Surrogate-model predictions

Task: estimate the ML-HSE result for Co on C's site next to interstitial Ni in 4H-SiC (P63mc) (remark: shallow levels aren't counted).
Answer: (+/2+) defect level above the top of the valence band 0.6 eV

Task: estimate the ML-predicted HSE result for the Y(Sn)–Nb(Sn) complex in tetragonal rutile tin dioxide (remark: shallow levels aren't counted).
Answer: (0/+) defect level above the top of the valence band 0.4 eV

Task: estimate the ML-predicted HSE result for the Sb(Si)–Pt(Si) complex in zinc-blende SiGe (ordered alloy) (remark: shallow levels aren't counted).
Answer: (-/0) defect level above the top of the valence band 0.82 eV

Task: estimate the ML-estimated HSE result for the C(i)–Ti(Al) complex in wurtzite aluminum nitride (remark: shallow levels aren't counted).
Answer: (0/+) defect level above the top of the valence band 2.81 eV

Q: What does ML-estimated HSE give for the In(Si)–Ba(Si) complex in disilicon dinitride oxide (Cmc21, #36) (remark: shallow levels aren't counted)?
A: The (+/2+) defect level above the top of the valence band is 0.06 eV.

Q: What does estimated HSE give for the Re(Si)–N(O) complex in zircon-type hafnium silicate (remark: shallow levels aren't counted)?
A: The (4+/8+) defect level above the top of the valence band is 0.3 eV.

Task: estimate the ML-estimated HSE result for the Cu(Zr)–C(Si) complex in zircon-type ZrSiO4 (remark: shallow levels aren't counted).
Answer: (0/+) defect level above the top of the valence band 0.49 eV

Q: What does ML-HSE give for Mo on Hf's site next to P on Hf's site in monoclinic HfO2 (P21/c) (remark: shallow levels aren't counted)?
A: The (2+/3+) defect level above the top of the valence band is 2.65 eV.

Task: estimate the ML-predicted HSE result for P on Ce's site next to interstitial Li in ceria (CeO2) (Fm-3m) (remark: shallow levels aren't counted).
Answer: (2-/0) defect level above the top of the valence band 3.18 eV

Q: What does ML-estimated HSE give for the V(P)–B(In) complex in zinc-blende indium phosphide (F-43m, #216) (remark: shallow levels aren't counted)?
A: The (-/0) defect level above the top of the valence band is 1.3 eV.

Q: What does ML-estimated HSE give for the F(i)–Mg(Ga) complex in IGZO (P2/m, #10) (ordered alloy) (remark: shallow levels aren't counted)?
A: The (-/0) defect level above the top of the valence band is 0.86 eV.

Q: What does ML-HSE give for the Fe(W)–C(Se) complex in 2H-tungsten diselenide (P63/mmc, #194) (remark: shallow levels aren't counted)?
A: The (2-/-) defect level above the top of the valence band is 1.4 eV.

Task: estimate the surrogate HSE result for interstitial Li next to interstitial Li in diamond-cubic Ge (Fd-3m) (remark: shallow levels aren't counted).
Answer: (0/2+) defect level above the top of the valence band 0.63 eV

Task: estimate the surrogate HSE result for the Fe(Al)–C(O) complex in α-alumina (remark: shallow levels aren't counted).
Answer: (2+/3+) defect level above the top of the valence band 2.16 eV

Task: estimate the estimated HSE result for the W(Zn)–Li(Zn) complex in zinc-blende ZnSe (F-43m, #216) (remark: shallow levels aren't counted).
Answer: (-/0) defect level above the top of the valence band 1.94 eV

Q: What does ML-HSE give for Ta on Zr's site next to interstitial H in HfZrO4 (Pc) (an ordered alloy) (remark: shallow levels aren't counted)?
A: The (2-/-) defect level above the top of the valence band is 5.02 eV.

Q: What does ML-predicted HSE give for the C(i)–O(C) complex in carbon (Fd-3m, #227) (remark: shallow levels aren't counted)?
A: The (+/2+) defect level above the top of the valence band is 0.31 eV.

Task: estimate the surrogate HSE result for Ga on Ti's site next to Lu on Ti's site in rutile TiO2 (P42/mnm) (remark: shallow levels aren't counted).
Answer: (0/+) defect level above the top of the valence band 0.27 eV

Q: What does ML-estimated HSE give for the Ga(Si)–B(Si) complex in silicon-I (remark: shallow levels aren't counted)?
A: The (-/0) defect level above the top of the valence band is 0.21 eV.

Task: estimate the ML-HSE result for the S(N)–Li(B) complex in cubic boron nitride (remark: shallow levels aren't counted).
Answer: (0/+) defect level above the top of the valence band 0.82 eV

Task: estimate the surrogate HSE result for the O(i)–Ti(Ga) complex in alpha-gallium nitride (remark: shallow levels aren't counted).
Answer: (-/+) defect level above the top of the valence band 2.1 eV

Q: What does ML-estimated HSE give for the Zn(Ge)–S(O) complex in α-quartz germanium dioxide (remark: shallow levels aren't counted)?
A: The (+/2+) defect level above the top of the valence band is 2.1 eV.

Task: estimate the ML-predicted HSE result for the O(F)–Al(Ca) complex in fluorite calcium fluoride (remark: shallow levels aren't counted).
Answer: (0/+) defect level above the top of the valence band 3.32 eV

Q: What does ML-predicted HSE give for the Sb(Zr)–P(Zr) complex in m-zirconia (remark: shallow levels aren't counted)?
A: The (4-/2-) defect level above the top of the valence band is 5.02 eV.